ML estimates for possibly hypothetical materials (not calculations)

## Sr2MgAu2 [Fdd2]
ML-r²SCAN results
plasma energy ħω_p: 3.20 eV

## Ta2PtNi2RuB4 [Pmm2]
ML-GGA-PBEsol results
modulus of rigidity (G): 141 GPa

## Ra2ZrSiO6 [Fm-3m], Cu_i
ML-HSE results
remark: further charges may be stable
trap level E_t − E_v (+/0): 4.33 eV

## Fr5Sr3CuSb4 [P-3m1]
ML-r2SCAN+rVV10 results
remark: without LO-TO splitting
maximum zone-center phonon frequency (no LO-TO splitting): 174 cm^-1